{"formula": "tetragonal Cs2CaSiS4", "sg": "I-42m, tetragonal", "xc": "ML-HSE06", "predicted E_g^dir (with SOC) [eV]": 4.26}
{"formula": "tetragonal cadmium selenide (CdSe)", "sg": "P42/mnm, tetragonal", "xc": "ML-r²SCAN+rVV10", "predicted E_g^dir (with SOC) [eV]": 1.07}